ML-r2SCAN+rVV10 with HSE06 band edges gives Fm-3m CaTe(100) on Pmn21 Ag3PS4(100), fit 2 a valence band step from Ag$_3$PS$_4$ to CaTe of 0.91 eV.

ML-r2SCAN+rVV10 with HSE06 band edges gives the trirutile MgSb$_2$O$_6$ (100)/TiSi2-type RuAl$_2$ (111) heterojunction, lattice match 3 a valence band step from RuAl$_2$ to MgSb$_2$O$_6$ of -3.79 eV.